Estimates, from a fitted model

# ML-estimated Debye temperature [kelvins]; ML-estimated bulk modulus [GPa]
Zr3GeBiH9C5 320, 34.0
Ce$_{15.386}$Ho$_{0.314}$Ta$_{0.6}$Co$_{67.8}$Cu$_{15.9}$ 310, 141
CrFeAsO 350, 109
Na$_{0.89}$Nd$_{0.11}$Sn$_3$ 180, 37.5
CePd₃Si₂ 290, 128
Nb6.12Ta14.28Ru5.7As3.9 300, 238
LuCoB$_2$ 510, 191
Cr6Ge6Mo [P6/mmm] 490, 133
NdCuAsO 300, 102
Nb$_{0.95}$Ti$_{0.05}$ 270, 172
La$_2$PtZn$_3$ [P6/mmm, hexagonal] 200, 68
Fe$_3$Ge$_2$Te$_6$ 170, 34.5
NiPb$_2$ 170, 71
Pr$_{0.9604}$Lu$_{0.0196}$Sb$_{0.81}$Te$_{1.21}$ 220, 61
CuRh0.93Pt1.07Se4 210, 87
Sn$_{0.5}$Bi$_{0.5}$Au 140, 78